Pr<sub>3</sub>TlSe<sub>3</sub>S<sub>3</sub> (C2/c, no. 15), (100) slab; ML-r2SCAN (remark: 4f levels left out); valence band maximum below the vacuum level: 5.55 eV